Estimates, from a fitted model

Columns: ML-estimated band-gap energy [eV]; ML-estimated formation enthalpy [eV atom⁻¹]; ML-estimated Debye temperature [K]; ML-estimated incompressibility [GPa]
ScKSe2 = 2.4 -1.8 277 44.4
InSbTe3 = 0.40 -0.24 150 33.4
Tl2BaGeO4 = 3.3 -1.8 199 42.4
potassium thiogallate (KGaS2) = 3.7 -1.3 249 31.5
Zn4Cs10Si4Se17 = 3.1 -1.2 138 17.0
Zn4K10Ge4Te17 = 1.2 -0.74 156 17.6
Y1.4La0.6MnCoO6 = 1.4 -2.8 456 167
PtMn2O3 = 1.5 -1.6 378 164
Ti4Ba2O9F2 = 3.2 -3.5 447 110
In0.11Ga0.89As0.1P0.9 = 2.2 -0.49 403 82
CuIn2Al2O7 = 2.8 -2.4 528 185
Sr0.97Ba0.03Cu2GeSe4 = 1.9 -0.8 239 47.4
Li2TiTe0.7W0.3O6 [Pnn2] = 3.5 -2.4 556 112
Gd0.85Nd0.15NbO4 = 4.8 -3.4 409 156
Cs2HfMo2.7W0.3O12 = 3.3 -2.4 241 36.2
Zn0.53Mn0.47Ga2Se4 = 2.4 -0.8 241 46.9
BaSrSc4O8 = 5.3 -3.7 523 136
CsLaSiO4 = 6.6 -3.3 331 67
K3CeCl5.97I0.03 = 3.5 -2.4 199 18.6
CeSb0.6As0.4S2Br2 = 2.0 -1.4 187 26.2
NbBiSr2O6 [R-3] = 2.8 -2.7 352 120
SrH2O2 = 6.2 -2.0 337 31.8
HVS2 = 1.2 -0.8 367 51
ZrS1.56Se0.44 = 1.6 -1.7 259 38.0
MoTa12O33 = 3.8 -2.9 391 177
silicon monotelluride (SiTe) [P-3m1] = 1.0 -0.15 228 31.7
Ba3.25Sr0.75NaAuO6 = 2.4 -2.3 295 84
Gd2Te2.98S0.02 = 0.73 -1.6 197 53
Ge0.931Si0.019Se = 1.2 -0.28 217 35.0
GaZn2VS6 = 2.0 -0.9 301 46.6
SrSnAs2O8 [C2/c] = 4.0 -2.0 368 59
Yb0.2Tm0.8VO4 = 3.6 -3.2 420 143